{"compound": "TaRbOCl4", "space_group": "C2, monoclinic", "system": "S(Cl)", "method": "ML-HSE06", "remark": "further charges may be stable", "charge-state transition level (+/0) referenced to the VBM [eV]": 2.02}